{"formula": "(1 1 0)-oriented ZrCoIrSn surface", "sg": "F-43m", "xc": "ML-r2SCAN", "surface energy γ [J m-2]": 1.77}